Cs2NiH4 in I4/mmm was studied in ML-r2SCAN, where its electron effective mass equals 0.9 electron masses. Cs2Tl2Sn2SeS3 in P-1 was studied in ML-r²SCAN+rVV10, where its electron effective mass equals 0.5 electron masses. Rb2MgSn2O6 in C2/m was studied in ML-r²SCAN+rVV10, where its electron effective mass equals 0.4 electron masses. Within ML-r²SCAN+rVV10, Al(OH)2I·2H2O in C2/c is found to have an electron effective mass of 0.4 electron masses. V4P2W3O24 in Pmmn was studied in ML-r2SCAN, where its electron effective mass equals 2.0 electron masses. CuFeO3 in C2/m was studied in ML-r²SCAN+U, where its electron effective mass equals 2.0 electron masses. Cs2H2RuP4O14 in P-1 was studied in ML-r2SCAN, where its electron effective mass equals 25 electron masses. Within ML-r2SCAN, LaCuO2 in P3m1 is found to have an electron effective mass of 0.9 electron masses. Within ML-r²SCAN+rVV10, TlMgCl3 in Pnma is found to have an electron effective mass of 0.7 electron masses. Within ML-r2SCAN, RaHAt in P4/nmm is found to have an electron effective mass of 0.4 electron masses. Within ML-r2SCAN, ThRuH6 in R-3m is found to have an electron effective mass of 0.9 electron masses. Within ML-r2SCAN, In3BO6 in P63/m is found to have an electron effective mass of 0.3 electron masses. CsAgMnBr4 in P21/m was studied in ML-r²SCAN+U+rVV10, where its electron effective mass equals 0.4 electron masses. Within ML-r2SCAN, YMg10AlBi2O16 in P43212 is found to have an electron effective mass of 0.7 electron masses. CaMn7SnF22 in Fmm2 was studied in ML-r²SCAN+U, where its electron effective mass equals 2.2 electron masses. Within ML-r2SCAN, CaHfTeO6 in P312 is found to have an electron effective mass of 0.7 electron masses. RbAgH2Br4 in C2/c was studied in ML-r²SCAN+rVV10, where its electron effective mass equals 0.4 electron masses. Ra4Lu2VOsO12 in P31 was studied in ML-r2SCAN, where its electron effective mass equals 3 electron masses. Within ML-r²SCAN+rVV10, C6H6Cl2KNO3S in P21/c is found to have an electron effective mass of 5 electron masses. Within ML-r2SCAN, SrLa12Sn2TcO24 in P1 is found to have an electron effective mass of 11 electron masses. Within ML-r2SCAN, C20H17NO2 in P1 is found to have an electron effective mass of 7 electron masses. Li2Co(SO4)2 in P21/c was studied in ML-r²SCAN+U, where its electron effective mass equals 41 electron masses. Within ML-r²SCAN+rVV10, Mg2Cd3Cl10 in Cm is found to have an electron effective mass of 0.4 electron masses. Na6Mg4Mn3SiF23 in P-1 was studied in ML-r²SCAN+U, where its electron effective mass equals 0.6 electron masses.